The numbers that follow are not calculations or measurements: all are machine-learned estimates of what the specified method would give. Some random noise has been added.

If you need the relaxed adhesion energy (work per area to split the interface, minimized over which surface keeps the impurity) for the interface between Ni (001) and HfO2 (101) (tetragonal zirconia structure) containing nitrogen at a dose of 5.6e14 cm^-2 (remark: this method failed a lab check: a work of adhesion's change between two substrates), estimated r²SCAN+rVV10 gives 0.8 J/m2.
In the case of the Rh (111)/ThO2 (111) (fluorite structure) boundary decorated with 9.2e14 carbon atoms per square centimetre (remark: this method failed a lab check: a work of adhesion's change between two substrates), the relaxed film-substrate work of separation from estimated r²SCAN+rVV10 is about 1.6 J/m2.
Estimated r²SCAN+rVV10 predicts the work of separation after relaxation for the Mo (110)/TiO2-terminated SrTiO3 (001) (cubic perovskite structure) junction incorporating boron at a dose of 1.2e15 cm^-2 (remark: this method failed a lab check: a work of adhesion's change between two substrates) to be 2.1 J/m2.
Applied to the Ni (001)-on-LiF (110) (rock salt structure) interface carrying 5.2e14 atoms/cm² of chlorine (remark: this method failed a lab check: a work of adhesion's change between two substrates), estimated r²SCAN+rVV10 gives the relaxed work of adhesion as 0.43 J/m2.
The table lists the estimated r²SCAN+rVV10 film-substrate work of separation (including relaxation, with the impurity remaining on the surface where it is more stable) for a film of Cd (0001) on ReB2 (10-10) (rhenium diboride structure) with 0.69 ML of sulfur at the interface (remark: this method has passed no lab check, and failed one on pairs that react) as about 0.7 J/m2.
Estimated relaxed work of adhesion for Pb (001) on NiSi (011) (MnP structure) with 12.6 fluorine atoms per square nanometre trapped beneath the film (remark: this method has passed no lab check, and failed one on pairs that react) (estimated r²SCAN+rVV10): 0.48 J/m2.
If you need the relaxed separation work for the Na (110)/LaAlO3 (11-20) (rhombohedral perovskite structure) junction incorporating a sheet density of 6.2e14 oxygen atoms per cm² (remark: this method failed a lab check: a work of adhesion's change between two substrates), estimated r²SCAN+rVV10 gives 1.12 J/m2.
The relaxed separation work (lower of the values for leaving the impurity on the film or on the substrate) that estimated r²SCAN+rVV10 assigns to TaN (001) (rock salt structure) covered first with sulfur impurities at 1.2e15 cm⁻² and then with Sn (100) (remark: this method has passed no lab check, and failed one on pairs that react) is about 0.9 J/m2.
The entry for Rh (001)/SiC (10-10) (4H structure) with fluorine at an areal density of 12.9 nm^-2 between film and substrate (remark: not checked against measurements) records the estimated DFT (r2SCAN) interfacial work of separation as 0.01 J/m2.
If you need the relaxed adhesion energy (work per area to split the interface, minimized over which surface keeps the impurity) for a layer of Pt (111) on a substrate of B-terminated TiB2 (0001) (aluminium diboride structure) with 1.8 carbon atoms per square nanometre sandwiched between them (remark: this method has passed no lab check, and failed one on pairs that react), estimated r²SCAN+rVV10 gives 3.8 J/m2.
Property: relaxed work of adhesion; system: an interface holding an amount of zirconium equivalent to 1.10 ML between Ta (110) and Ta2O5 (100) (B-type pentoxide structure) (remark: this method failed a lab check: a work of adhesion's change between two substrates); estimated r²SCAN+rVV10 value: 2.8 J/m2.
The relaxed separation energy per unit area for Mg (0001) in contact with Ti2N (111) (anti-rutile structure) across an interface containing chlorine at an areal density of 7.8 nm^-2 (remark: not checked against measurements), according to estimated DFT (r2SCAN), is about 0.3 J/m2.
Turning to a film of Ta (110) on C-terminated Ti3AlC (111) (antiperovskite structure) with a sheet density of 9.5e14 phosphorus atoms per cm² at the interface (remark: not checked against measurements), the estimated DFT (r2SCAN) relaxed film-substrate work of separation amounts to 3.05 J/m2.
As for the Os (0001)-on-MoN (10-10) (δ-MoN structure) interface carrying oxygen at a dose of 1.2e15 cm^-2 (remark: not checked against measurements), the relaxed adhesion energy (work per area to split the interface, minimized over which surface keeps the impurity) with estimated DFT (r2SCAN) comes out at 1.2 J/m2.
We consider the Sb (0001)/LaPO4 (010) (monazite structure) interface with 9.3e14 atoms/cm² of oxygen (remark: not checked against measurements), for which the estimated DFT (r2SCAN) impurity-modified work of separation is 0.13 J/m2.
Modelling an overlayer of Nb (110) on Nb2O5 (111) (B-type pentoxide structure) with chromium at an areal density of 7.9 nm^-2 at the buried interface (remark: this method failed a lab check: a work of adhesion's change between two substrates) with estimated r²SCAN+rVV10, one finds that the separation energy per unit area (after relaxation, impurity kept on the side that minimizes the energy) is 2.31 J/m2.
Within estimated DFT (r2SCAN), the relaxed work of adhesion for a layer of Ni (111) on a substrate of RuO2 (110) (rutile structure) with 12.8 atoms of fluorine per square nanometre sandwiched between them (remark: not checked against measurements) comes to 0.63 J/m2.
What does estimated r²SCAN+rVV10 give for the work of separation of an overlayer of Cu (001) on NiSi (011) (MnP structure) with 3.0 atoms/nm² of oxygen at the buried interface (remark: this method has passed no lab check, and failed one on pairs that react)? about 2.5 J/m2.
